Task: estimate the ML-r²SCAN result for Be2(BO3)F [R-3c].
Answer: E_form -2.98 eV atom⁻¹

Q: What does ML-r²SCAN give for NbAl3VFe [No. 14]?
A: The E_form is -0.26 eV atom⁻¹.

Q: What does ML-r²SCAN+rVV10 give for Y2MoO5(O2) [No. 4]?
A: The E_form is -2.86 eV atom⁻¹.

Q: What does ML-vdW-DF3-opt2 give for Ta5Te2 [I4/mmm]?
A: The E_form is -0.16 eV atom⁻¹.

Q: What does ML-r²SCAN give for TlSrTaTcO6 [No. 65]?
A: The E_form is -2.43 eV atom⁻¹.

Task: estimate the ML-r²SCAN result for Mn6Ga8Fe2Cu15Ag5 [Cmmm].
Answer: E_form -0.06 eV atom⁻¹

Q: What does ML-r²SCAN+rVV10 give for Ba6TeSe4 [No. 63]?
A: The E_form is -2.11 eV atom⁻¹.

Task: estimate the ML-r²SCAN result for Er3RhS [No. 63].
Answer: E_form -1.32 eV atom⁻¹

Q: What does ML-r²SCAN+U give for NiW2O7 [P21]?
A: The E_form is -1.96 eV atom⁻¹.

Task: estimate the ML-r²SCAN result for Sc2Zr5P2 [No. 123].
Answer: E_form -0.71 eV atom⁻¹

Task: estimate the ML-optB86b-vdW result for BaNa2Pu6Pd3S12 [No. 63].
Answer: E_form -1.59 eV atom⁻¹

Q: What does ML-r²SCAN+rVV10 give for Sr3Y3ScTe8 [No. 166]?
A: The E_form is -1.76 eV atom⁻¹.